Surrogate-model predictions

[estimated r2SCAN+rVV10] V3Sb (111) (Pm-3n)/Tm (0001) (P6_3/mmc) junction: work of separation = 3.3 J/m²
[estimated r2SCAN+rVV10] La (111) (Fm-3m)/LiC (101) (Immm) junction (remark: this method failed a lab check: work of separation): work of separation = 1.3 J/m²
[estimated r2SCAN+rVV10] P-4m2 AlGaAs2(100) [zincblende (110)] on P63/mmc CaIn2P2(10-10): work of separation = 1 J/m²
[estimated r2SCAN+rVV10] PdCu3 (110) (Pm-3m)/Ag2F (01-11) (P-3m1) junction: work of separation = 2 J/m²
[estimated r2SCAN+rVV10] Zr (10-11) (P6_3/mmc)/ZnO (0001)A (P6_3mc) junction (remark: this method failed a lab check: work of separation): work of separation = 3.9 J/m²
[estimated r2SCAN+rVV10] Pnma SrCaGe(001) on P3121 GeO2(10-10): work of separation = 2.8 J/m²
[estimated r2SCAN+rVV10] Fm-3m NiSi2(110) on Fm-3m Ca(110): work of separation = 2.8 J/m²
[estimated r2SCAN+rVV10] Ga (111) (Cmce)/V3Sn (111) (Pm-3n) junction: work of separation = 3.6 J/m²
[estimated r2SCAN+rVV10] La (0001) (P6_3/mmc)/RbAu (110) (Pm-3m) junction (remark: this method failed a lab check: work of separation): work of separation = 1.2 J/m²
[estimated r2SCAN+rVV10] Nb (110) on wolframite-structured ZnWO4 (010) (remark: this method failed a lab check: a work of adhesion's change between two substrates): work of separation = 2.1 J/m²
[estimated r2SCAN+rVV10] Ni3Sn4 (100) (C2/m)/Co (0001) (P6_3/mmc) junction: work of separation = 3 J/m²
[estimated r2SCAN+rVV10] CaTi2O4 (010) (Cmcm)/VH2 (110) (Fm-3m) junction: work of separation = 2.4 J/m²
[estimated r2SCAN+rVV10] Sn (110) (I4_1/amd)/AuZn (111) (Pm-3m) junction: work of separation = 1.6 J/m²
[estimated r2SCAN+rVV10] YRh2 (110) (Fd-3m)/YPt2 (110) (Fd-3m) junction: work of separation = 4.4 J/m²
[estimated r2SCAN+rVV10] Fm-3m Al(110) on I4/mcm TlInTe2(100) (remark: this method failed a lab check: work of separation): work of separation = 0.4 J/m²
[estimated r2SCAN+rVV10] AlN (0001)B (P6_3mc)/Ba3Nb2O8 (0001) (R-3m) junction: work of separation = 2.1 J/m²
[estimated r2SCAN+rVV10] Re (0001) on C49-structured HfSi2 (101) (remark: this method has passed no lab check, and failed one on pairs that react): work of separation = 3.7 J/m²
[estimated r2SCAN+rVV10] HfB12 (110) (Fm-3m)/InTe (100) (Fm-3m) junction: work of separation = 1.6 J/m²
[estimated r2SCAN+rVV10] W (110) (Im-3m)/ZrC (100) (Fm-3m) junction: work of separation = 3.7 J/m²
[estimated r2SCAN+rVV10] TaN (10-11) (P-62m)/LuMg (100) (Pm-3m) junction: work of separation = 3.5 J/m²
[estimated r2SCAN+rVV10] Fm-3m YB12(110) on Fm-3m CaF2(110) (remark: this method failed a lab check: work of separation): work of separation = 1.2 J/m²
[estimated r2SCAN+rVV10] PtGe (001) (Pnma)/SrTiN2 (001) (P4/nmm) junction (remark: this method failed a lab check: work of separation): work of separation = 1.4 J/m²
[estimated r2SCAN+rVV10] Ta (100) (Im-3m)/CrGeTe3 (0001) (R-3) junction (remark: this method failed a lab check: work of separation): work of separation = 2.2 J/m²
[estimated r2SCAN+rVV10] Hf5Si3 (10-10) (P6_3/mcm)/TiH2 (112) (I4/mmm) junction: work of separation = 3.7 J/m²
[estimated r2SCAN+rVV10] I4/mmm Pt2Si(112) on Cmce CoGe2(201): work of separation = 2.6 J/m²
[estimated r2SCAN+rVV10] AlInN2 (100) (Pmc2_1) [wurtzite (11-20)]/KMgF3 (110) (Pm-3m) junction: work of separation = 1.5 J/m²
[estimated r2SCAN+rVV10] Zn(0001) on CdF2(111) (fluorite structure) (remark: this method failed a lab check: a work of adhesion's change between two substrates): work of separation = 0.7 J/m²
[estimated r2SCAN+rVV10] Ti5Te4 (110) (I4/m)/HfC (100) (Fm-3m) junction: work of separation = 0.9 J/m²
[estimated r2SCAN+rVV10] Fddd RuGa2(010) on R-3m BaGeF6(11-20): work of separation = 0.4 J/m²
[estimated r2SCAN+rVV10] Pnma IrSi(011) on Pm-3m Sr3SnO(100): work of separation = 2.2 J/m²
[estimated r2SCAN+rVV10] RuAl (110) on rock salt-structured HfC (110) (remark: this method has passed no lab check, and failed one on pairs that react): work of separation = 4.4 J/m²
[estimated r2SCAN+rVV10] CdCl2 (0001) (R-3m)/TiS2 (0001) (P-3m1) junction: work of separation = 0.2 J/m²